Surrogate-model predictions

ML-estimated HSE06 predicts that Mg on Ga's site next to a vacancy of P in zinc-blende GaP in F-43m has a binding energy (positive if they attract) (Fermi level at the conduction band's bottom) of -0.14 eV. estimated HSE06 predicts that the Cu_i-H_i complex in alpha-aluminum oxide in R-3c has a binding energy (positive if they attract) (Cu_i(+1) + H_i(-1) → Cu_i–H_i(0)) of 1.27 eV. ML-estimated r2SCAN predicts that vacancy-assisted diffusion of substitutional Cr on Co sites in hcp cobalt has a migration barrier of 0.77 eV. ML-HSE06 gives the Cd_Al-Li_i complex in AlAs (aluminum arsenide) a binding energy (positive if they attract) (between neutral defects) of 2.63 eV. ML-HSE06 gives the C_Si-Cd_Si complex in 4H-silicon carbide a binding energy (positive if they attract) (Fermi level at the valence band's top) of 0.59 eV. ML-predicted HSE06 gives the Fe_Al-Zn_Al complex in AlN (aluminum nitride) a binding energy (positive if they attract) (Fermi level at the conduction band's bottom) of -0.49 eV. surrogate HSE06 gives the Fe_In-H_i complex in CuAu-I ordered In0.5Ga0.5As (an ordered alloy) a binding energy (positive if they attract) (between neutral defects) of 1.06 eV. estimated HSE06 predicts that the Ca_In-Zn_In complex in bixbyite indium(III) oxide (remark: shallow levels aren't counted) has a transition level above valence band (+1/0) of 0.61 eV. surrogate HSE06 gives the I_Ge-S_Ge complex in zinc-blende Si0.5Ge0.5 (an ordered alloy) a binding energy (positive if they attract) (I_Ge(+1) + S_Ge(+2) → I_Ge–S_Ge(+3)) of 0.51 eV. ML-predicted HSE06 gives the Y_Hf-Li_i complex in ferroelectric orthorhombic hafnia a binding energy (positive if they attract) (Y_Hf(-1) + Li_i(+1) → Y_Hf–Li_i(0)) of 0.27 eV. estimated HSE06 predicts that the Zn_Ga-Co_i complex in GaN (gallium nitride) has a binding energy (positive if they attract) (between neutral defects) of 3.66 eV. ML-predicted r2SCAN predicts that Co migration by the interstitial mechanism in Sc2O3 in Ia-3 (bixbyite, charge +1) has a migration barrier of 1.34 eV. surrogate HSE06 gives the Cu_Ga-Y_Ga complex in GaAs (gallium arsenide) a binding energy (positive if they attract) (Cu_Ga(-2) + Y_Ga(0) → Cu_Ga–Y_Ga(-2)) of 0.08 eV. surrogate HSE06 gives the Ag_Ga-Sr_Ga complex in β-gallium(III) oxide in C2/m a binding energy (positive if they attract) (Ag_Ga(-1) + Sr_Ga(-1) → Ag_Ga–Sr_Ga(-2)) of -0.06 eV. ML-predicted HSE06 predicts that the Li_Zn-O_Se complex in ZnSe (zinc selenide) has a binding energy (positive if they attract) (between neutral defects) of 0.49 eV. ML-predicted HSE06 predicts that the Cl_O-F_O complex in rutile titanium dioxide (remark: shallow levels aren't counted) has a transition level above valence band (+2/+1) of 3.15 eV. surrogate HSE06 predicts that P on Si's site next to interstitial Mn in β-Si3N4 in P63/m has a binding energy (positive if they attract) (P_Si(-3) + Mn_i(0) → P_Si–Mn_i(-3)) of 1.94 eV. ML-estimated r2SCAN predicts that Al hopping between interstitial positions in rutile germania (q = +1) has a migration barrier of 1.26 eV. surrogate HSE06 predicts that Cd on Zr's site next to Y on Zr's site in HfZrO4 in Pc (an ordered alloy) has a binding energy (positive if they attract) (Cd_Zr(0) + Y_Zr(-1) → Cd_Zr–Y_Zr(-1)) of 0.37 eV. ML-HSE06 predicts that the Pd_Si-Si_i complex in Si (silicon) has a binding energy (positive if they attract) (between neutral defects) of 2.47 eV. estimated HSE06 gives substitutional B next to substitutional Mn in diamond (C) (remark: shallow levels aren't counted) a transition level below conduction band (+2/+1) of 4.35 eV. estimated HSE06 gives the Ge_Zr-Sn_Zr complex in baddeleyite (zirconium dioxide) a binding energy (positive if they attract) (Ge_Zr(-2) + Sn_Zr(-2) → Ge_Zr–Sn_Zr(-4)) of -0.37 eV. surrogate HSE06 predicts that Sc on Sr's site next to interstitial vanadium (V, which isn't a vacancy) in tetragonal SrTiO3 in I4/mcm (remark: shallow levels aren't counted) has a transition level above valence band (+4/+3) of 1.98 eV. surrogate HSE06 gives the Al_Si-Sr_Si complex in quartz (silica) in P3_221 a binding energy (positive if they attract) (Al_Si(-1) + Sr_Si(-2) → Al_Si–Sr_Si(-3)) of -1.81 eV.